Estimated by a model fitted to DFT

Compound	Symmetry	Case	Functional	Result
corundum (alumina)	-	Cu-O pair (Cu_i–O_i)	ML-predicted HSE06 hybrid DFT	association energy for Fermi energy at the conduction band edge (positive means attraction) 0.17 eV
m-hafnium oxide	-	La-N pair (La_Hf–N_i)	ML-predicted HSE06 hybrid DFT	association energy for La_Hf′ + N_i•• → (La_Hf-N_i)• (positive means attraction) 0.92 eV
zinc-blende boron nitride	-	Li-Y pair (Li_B–Y_B)	surrogate HSE06 hybrid DFT	association energy for Li_B′ + Y_B× → (Li_B-Y_B)′ (positive means attraction) 1.11 eV
wurtzite gallium nitride	P6_3mc	Y-Ni pair (Y_Ga–Ni_i)	ML-predicted HSE06 hybrid DFT	association energy for neutral defects (positive means attraction) 0.21 eV
ordered Hf0.5Zr0.5O2	Pc	In-Ti pair (In_Hf–Ti_Hf), chemically ordered alloy	ML-HSE06 hybrid DFT	association energy for Fermi energy at mid-gap (positive means attraction) 0.13 eV
β-Ga2O3	C2/m	Cl on O's site next to Na on Ga's site	surrogate HSE06 hybrid DFT	association energy for Cl_O• + Na_Ga′ → (Cl_O-Na_Ga)× (positive means attraction) 1.01 eV